ML-HSEsol predicts that In31LuO32Te16 in Cm, #8 has a predicted band gap of 1.05 eV.
ML-HSE06 gives Pt5Ni2S8 in Cm, #8 a predicted band gap of 0.38 eV.